Sn16H12N8Zn [C2/c] | ML-r²SCAN + SOC | band gap Eg including spin-orbit coupling (r2SCAN): 0.94 eV
SnNiRbCs [P21/m] | ML-r²SCAN + SOC | band gap Eg including spin-orbit coupling (r2SCAN): 0.51 eV
LiH2As3O9 [P21/c] | ML-r²SCAN + SOC | band gap Eg including spin-orbit coupling (r2SCAN): 3.99 eV
CH5B9Br5Cs [P4/nmm] | ML-r²SCAN + SOC | band gap Eg including spin-orbit coupling (r2SCAN): 3.78 eV
CuInSnS4 [Imma] | ML-r²SCAN + SOC | band gap Eg including spin-orbit coupling (r2SCAN): 0.64 eV
Hf2La2O5Se2 [I4/mmm] | ML-r²SCAN + SOC | band gap Eg including spin-orbit coupling (r2SCAN): 2.25 eV
YCsGeS3 [C2/c] | ML-r²SCAN + SOC | band gap Eg including spin-orbit coupling (r2SCAN): 1.68 eV
TaBiSr2O6 [P-1] | ML-r²SCAN + SOC | band gap Eg including spin-orbit coupling (r2SCAN): 2.33 eV
CaH4Se3 [Pmc21] | ML-r²SCAN + SOC | band gap Eg including spin-orbit coupling (r2SCAN): 3.35 eV
C13H14N4O3S [P-1] | ML-r²SCAN + SOC | band gap Eg including spin-orbit coupling (r2SCAN): 2.89 eV
C13H13BrN2F3 [P-1] | ML-r²SCAN + SOC | band gap Eg including spin-orbit coupling (r2SCAN): 3.27 eV
TiZrSi2O8 [I-4m2] | ML-r²SCAN + SOC | band gap Eg including spin-orbit coupling (r2SCAN): 3.01 eV
Zr2Pt2InSb [Cm] | ML-r²SCAN + SOC | band gap Eg including spin-orbit coupling (r2SCAN): 0.95 eV
BaLa4Al4TiO15 [Cmmm] | ML-r²SCAN + SOC | band gap Eg including spin-orbit coupling (r2SCAN): 3.05 eV
GaCaSr2O4F [Fmmm] | ML-r²SCAN + SOC | band gap Eg including spin-orbit coupling (r2SCAN): 4.58 eV
Sr4SiP4 [P42/nmc] | ML-r²SCAN + SOC | band gap Eg including spin-orbit coupling (r2SCAN): 0.81 eV